Crystal	Space group	Case	Theory	Remark	Result
InRh4Zn2Ta	P4/mmm	(101) surface	ML-r2SCAN	-	work function φ 4.4 eV
In2GaTe4	I-42m, #121	(102) slab	ML-r2SCAN+rVV10	-	work function φ 4.4 eV
LaBi3O6	P-1, #2	(10-1) slab	ML-r2SCAN	-	E_vac − E_VBM 4.9 eV
P-3m1 Er2O2Se(0001) on R-3m CsICl2(01-12)	-	-	ML-r2SCAN+rVV10	this method failed a lab check	work of separation 0.3 J/m²
ScNi2Ga on Si(110)	-	-	ML-r2SCAN	-	γ_int -0.1 J/m²
Na3AmF6	C2, #5	-	ML-HSE06	-	predicted VBM–CBM gap 3.9 eV
BiNi gate electrode on a-HfO2	-	-	ML-r2SCAN	a learned potential made the glass	work of separation with slabs frozen at the interface geometry 0.1 J/m²
Cs4PtS	P4/mmm	Pt migration by the interstitial mechanism, charge: 1, path: the easiest	ML-HSE06 on a learned potential's paths	-	migration barrier E_m 0.6 eV
HfCP	I4/mmm, #139	(001) slab	an ML model of the study of adsorption in HSE06 (starting from r2SCAN's structures)	-	Cl adsorption energy (HSE06) -0.6 eV
ScGaO	R-3m, #166	-	ML-r2SCAN	-	predicted VBM–CBM gap 0.0 eV
cubic InSb(110)/tetragonal HgCdTe2(100) [zincblende (110)]	-	-	ML-r2SCAN+rVV10	this method failed a lab check	work of separation 0.9 J/m²
Ge3TeP2	C2/m, #12	-	ML-r2SCAN	-	ΔE_f 0.0 eV atom⁻¹
Sr2Mg6Zn	P-4m2, #115	-	ML-r2SCAN	-	predicted VBM–CBM gap 0.0 eV
La4Zr3O12	P1, #1	N-for-O substitution (N_O), in the growth that favours it most	ML-r2SCAN with HSE06 band edges	further charges may be stable	defect formation enthalpy with the Fermi energy at midgap 1.1 eV
KLi3Fe(C2O4)3	C2/c, #15	neutral vacancy on the O sublattice (V_O), O-rich	ML-r2SCAN+U	-	E_form 4.3 eV
interface between W(110) and Ti-terminated TiB2(0001)	-	-	ML-r2SCAN+rVV10	this method failed a lab check	work of separation 5.9 J/m²